Estimated by a model fitted to DFT

crystal; theory; remark; result
orthorhombic Hf₃AlN(021) deposited on monoclinic Ta₂O₅(110); surrogate r²SCAN+rVV10; this method failed a lab check: work of separation; ideal work of separation (W_sep) 2.2 J/m²
C2/c LaNbO4(22-1) on Pmn21 Ag3AsS4(010); surrogate r²SCAN+rVV10; -; ideal work of separation (W_sep) 0.7 J/m²
Cmcm Pd3S(001) on R-3m KBiS2(11-20); surrogate r²SCAN+rVV10; this method failed a lab check: work of separation; ideal work of separation (W_sep) 1.2 J/m²
Pnma Sr3SiO(010) on I-42m Zr3GeO8(001); surrogate r²SCAN+rVV10; -; ideal work of separation (W_sep) 1.6 J/m²
tetragonal CoPt(001) deposited on TiO₂(112) (I4₁/amd); surrogate r²SCAN+rVV10; this method failed a lab check: work of separation; ideal work of separation (W_sep) 1.8 J/m²
4H SiC(0001)B deposited on rhombohedral Ba₃Nb₂O₈(0001); surrogate r²SCAN+rVV10; -; ideal work of separation (W_sep) 1.8 J/m²
hexagonal NbN(101̄1) deposited on rhombohedral Ba₃As₂O₈(011̄2); surrogate r²SCAN+rVV10; this method failed a lab check: work of separation; ideal work of separation (W_sep) 1.4 J/m²
cubic PtAl(111) deposited on monoclinic TaAs₂(201̄); surrogate r²SCAN+rVV10; -; ideal work of separation (W_sep) 2.4 J/m²
P4/nmm BiOCl(001) on R-3c LaAlO3(01-12); surrogate r²SCAN+rVV10; -; ideal work of separation (W_sep) 0.5 J/m²
rhombohedral KLaTe₂(101̄4) deposited on chalcopyrite MgGeAs₂(110); surrogate r²SCAN+rVV10; -; ideal work of separation (W_sep) 0.5 J/m²
hexagonal Zr₅Ge₃(0001) deposited on hexagonal Nb₂GaC(0001); surrogate r²SCAN+rVV10; -; ideal work of separation (W_sep) 4.1 J/m²
Pnma Sb2S3(100) on Pnma SrTa2O6(100); surrogate r²SCAN+rVV10; -; ideal work of separation (W_sep) 0.6 J/m²
P4/mbm Hf3Si2(110) on Ibam Ba2ZnAs2(110); surrogate r²SCAN+rVV10; this method failed a lab check: work of separation; ideal work of separation (W_sep) 1.4 J/m²
Pt₃Sn(111)/CaWO₄(112) (scheelite structure) interface; surrogate r²SCAN+rVV10; this method failed a lab check: a work of adhesion's change between two substrates; separation work 0.7 J/m²
tetragonal MoO₂(001) deposited on trigonal Ti₃O(101̄0); surrogate r²SCAN+rVV10; -; ideal work of separation (W_sep) 4.5 J/m²
I41md NbP(101) on Pm-3m NiAl(110); surrogate r²SCAN+rVV10; -; ideal work of separation (W_sep) 2.8 J/m²
cubic GaN(110) deposited on hexagonal CaP(101̄0); surrogate r²SCAN+rVV10; -; ideal work of separation (W_sep) 1.8 J/m²
L12 Ni₃Si(100) deposited on cubic ScB₁₂(100); surrogate r²SCAN+rVV10; -; ideal work of separation (W_sep) 4.7 J/m²
cubic LaZn(110) deposited on tetragonal ZnF₂(100); surrogate r²SCAN+rVV10; this method failed a lab check: work of separation; ideal work of separation (W_sep) 2.5 J/m²
TaN(101̄0) (P6̄2m) deposited on cubic NiMnSb(100); surrogate r²SCAN+rVV10; -; ideal work of separation (W_sep) 3.4 J/m²
Pt₃Sn(111)/TaN(112̄0) (ε-TaN structure) interface; surrogate r²SCAN+rVV10; this method has passed no lab check, and failed one on pairs that react; separation work 1.5 J/m²
MAX-phase Ti₂AlN(0001) deposited on rock-salt KH(110); surrogate r²SCAN+rVV10; this method failed a lab check: work of separation; ideal work of separation (W_sep) 1.3 J/m²
α-W(100) deposited on rock-salt TbAs(100); surrogate r²SCAN+rVV10; -; ideal work of separation (W_sep) 2.8 J/m²
Ag(111)/Li₂CO₃(001) (zabuyelite structure) interface; surrogate r²SCAN+rVV10; this method failed a lab check: a work of adhesion's change between two substrates; separation work 0.4 J/m²
cubic ZnS(100) deposited on cubic Si(110); surrogate r²SCAN+rVV10; -; ideal work of separation (W_sep) 1.6 J/m²
I4/mmm TiAl3(001) on I4/mcm Mo2B(001); surrogate r²SCAN+rVV10; -; ideal work of separation (W_sep) 5.1 J/m²
rhombohedral CaSnF₆(011̄2) deposited on cuprite Cu₂O(111); surrogate r²SCAN+rVV10; -; ideal work of separation (W_sep) 0.7 J/m²
P-62m TaN(10-10) on R-3m TlErS2(0001); surrogate r²SCAN+rVV10; this method failed a lab check: work of separation; ideal work of separation (W_sep) 1 J/m²
trigonal IrGe₄(0001) deposited on orthorhombic Nb₂B₃(010); surrogate r²SCAN+rVV10; -; ideal work of separation (W_sep) 3.5 J/m²
bcc K(110) deposited on cubic LaMg₂(110); surrogate r²SCAN+rVV10; -; ideal work of separation (W_sep) 0.6 J/m²
rhombohedral Pt₂Te₃(0001) deposited on cubic CoAl(111); surrogate r²SCAN+rVV10; -; ideal work of separation (W_sep) 2.6 J/m²
cubic YZn(110) deposited on tetragonal SrWO₄(101); surrogate r²SCAN+rVV10; this method failed a lab check: work of separation; ideal work of separation (W_sep) 1.2 J/m²